{"formula": "Zr3Te2Mo3Se12", "sg": "P4/mmm", "xc": "ML-r²SCAN+rVV10", "estimated band gap [eV]": 0.00}